Formula	Symmetry	Case	Theory	Remark	ε(+/0) − Ev [eV]
strontium molybdate	P2_1/c	substitutional C impurity at the O site (CO)	ML-HSE06	further charges may be stable	3.65
Ta2Nb4Cd3O18	C2/m	Ta-on-Cd antisite (TaCd)	ML-HSE06	further charges may be stable	3.97
CaZrV2O8	I-4m2	substitutional Cl impurity at the O site (Cl(O))	ML-DD-RSH-CAM	further charges may be stable	3.09
lead(II) selenide	Cm	substitutional Tl impurity at the Pb site (TlPb)	ML-HSE06	further charges may be stable	0.17
boron nitride	P6_3mc	Cu at an interstitial site (Cu(i))	ML-HSE06	further charges may be stable	4.82
Zn3AlAs3	P-4m2	substitutional Ni impurity at the Al site (NiAl)	ML-HSE06	further charges may be stable	0.01
BaBO3	Pnma	Ba vacancy (VBa)	ML-HSE06	further charges may be stable	0.55
Ba2Ca(BO3)2	C2/m	Si on B's site	ML-HSE06	further charges may be stable	3.65
Fe3Al2Si3	P-1	H at an interstitial site (H(i))	ML-r²SCAN with HSE06 band edges	further charges may be stable	0.69
LiScO2	R-3m	O vacancy	ML-r²SCAN with HSE06 band edges	further charges may be stable	4.19
indium antimonate	P2_1/c	Sb self-interstitial (Sb(i))	ML-r²SCAN with HSE06 band edges	further charges may be stable	2.73
scandium carbodiimide	R-3c	substitutional Hf impurity at the Sc site (HfSc)	ML-r²SCAN with HSE06 band edges	further charges may be stable	3.93
S2Se	P6_3mc	substitutional Cl impurity at the Se site (ClSe)	ML-DD-RSH-CAM	further charges may be stable	0.82
CaY2ZrO6	R3	substitutional Co impurity at the Zr site (CoZr)	ML-HSE06	further charges may be stable	0.87
Cu2CdGeSe3S	Cm	substitutional Ho impurity at the Cd site (HoCd)	ML-HSE06	further charges may be stable; 4f levels left out	1.02
HgCd2Se2S	Cmc21	In on Cd's site	ML-r²SCAN+rVV10 with HSE06 band edges	further charges may be stable	1.20